crystal	symmetry	system	functional	remark	result
hexagonal O22 Sn5 W8	P63/m	(11-20) slab	ML-r²SCAN	-	energy of adsorption of NH3 (r²SCAN meta-GGA) -1.21 eV
trigonal Ba3 Cu4 Ga2 Tm1	P3m1	-	ML-r²SCAN	-	plasma energy 2.93 eV
monoclinic oxovanadium(V) phosphate	C2/m	Vac(O) center	ML-r2SCAN with HSE06 band edges	further charges may be stable	(0/+1) level relative to the valence band maximum 2.59 eV
MoO2 (−101) with a K (110) overlayer	-	-	ML-r2SCAN+rVV10	this method failed a lab check	interfacial work of separation 1.21 J/m^2